Surrogate-model predictions

zinc-blende GaSb (F-43m), Ga on the Sb site next to Na at a Ga site by ML-predicted HSE06 → binding energy (positive if they attract) (between neutral defects) 0.93 eV
monoclinic HfO2, first-neighbour pair formed by interstitial Fe and a single Sr atom replacing Hf by surrogate HSE06 (remark: shallow levels aren't counted) → E_C − ε(0/-1) 2.82 eV
monoclinic ZrO2, nearest-neighbour configuration of one Li atom in an interstitial position and substitutional Te on the O site by ML-estimated HSE06 → binding energy (positive if they attract) (Te_O(0) + Li_i(-1) → Te_O–Li_i(-1)) 0.69 eV
alpha-quartz GeO2 (P3121), nearest-neighbor pair of Sn on the Ge site and P replacing a Ge atom by ML-predicted HSE06 → binding energy at E_F = mid-gap 0.2 eV
silicon, Pd on Si's site next to interstitial Mn by ML-HSE06 (remark: shallow levels aren't counted) → 0/-1 transition level relative to the CBM (downward) 0.15 eV
rutile TiO2, H atom at an interstitial site beside substitutional Ba on the Ti sublattice by estimated HSE06 (remark: shallow levels aren't counted) → ε(+1/-1) above the valence band maximum 0.99 eV
β-Ga2O3, complex of titanium replacing a gallium atom and a beryllium interstitial by surrogate HSE06 → neutral complex dissociation energy 0.09 eV
zinc-blende BAs, one S atom in place of a host As atom next to the Zr-on-B substitution by ML-estimated HSE06 → fixed-charge binding energy for S_As(-1) + Zr_B(+1) → S_As–Zr_B(0) 1.48 eV
diamond, first-neighbour pair formed by Ag at a site normally held by C and Sb substituting for C by ML-HSE06 (remark: shallow levels aren't counted) → transition level above valence band (-1/-2) 4.31 eV
Al2O3 (R-3c), diffusing P interstitials carrying total charge +3, corundum by estimated HSE06 → migration enthalpy 2.81 eV
β-Si3N4, selenium at a nitrogen site beside phosphorus at a silicon site by ML-HSE06 → E_B (neutral) 3.67 eV
cubic ZnS, chlorine on the sulfur site next to a K_i interstitial by estimated HSE06 → binding energy (attraction positive) for Cl_S(+1) + K_i(+1) → Cl_S–K_i(+2) -0.36 eV
orthorhombic Si2N2O, nearest-neighbor pair of C in place of one Si atom and Ag in place of one Si atom by estimated HSE06 → charge-conserving binding energy for Ag_Si(0) + C_Si(+1) → Ag_Si–C_Si(+1) 1.31 eV
2H-MoS2, Nb on Mo's site next to Nb on Mo's site by ML-HSE06 → binding energy with the Fermi level at the conduction band's bottom -0.53 eV
bulk 2H-WS2, Nb on the W site next to Se in place of one S atom by ML-HSE06 → fixed-charge binding energy for Nb_W(-1) + Se_S(0) → Nb_W–Se_S(-1) -0.06 eV
bulk 2H-WSe2, substitutional Nb on the W site immediately neighbouring the Be-on-W substitution by ML-predicted HSE06 → complex binding energy for total charge 0 0.5 eV
InGaZnO4 (P2/m), nearest-neighbor pair of Sc in place of one Ga atom and a Li atom occupying a Zn site, an ordered alloy by ML-HSE06 → binding energy with pair and constituents neutral 0.03 eV
zinc-blende AlAs (F-43m), nearest-neighbor pair of an aluminum vacancy and iron at an aluminum site by ML-estimated HSE06 → neutral-state association energy 0.31 eV
BN (P63/mmc), Cu migration by the interstitial mechanism, hexagonal, charge -1 by ML-estimated r2SCAN → rate-limiting migration barrier 0.11 eV
wurtzite GaN, first-neighbour pair formed by an extra F atom between lattice sites and the Re-on-Ga substitution by estimated HSE06 (remark: shallow levels aren't counted) → thermodynamic charge transition level (+2/+1) from the valence band 1.08 eV
zinc-blende GaAs (F-43m), Nb atom occupying a Ga site paired with interstitial Cu by ML-predicted HSE06 (remark: shallow levels aren't counted) → thermodynamic +1/-1 level above the valence band 1.29 eV
hexagonal La2O3, C on La's site next to C on O's site by estimated HSE06 → neutral complex dissociation energy 4.37 eV
zircon (ZrSiO4), Hf on Zr's site next to In on Si's site by ML-predicted HSE06 → energy gain upon Hf_Zr(0) + In_Si(-1) → Hf_Zr–In_Si(-1) 0.08 eV
rutile SnO2, first-neighbour pair formed by the N-on-O substitution and substitutional N on the O site by ML-estimated HSE06 (remark: shallow levels aren't counted) → energy of the 0/-1 transition above the valence band top 2.6 eV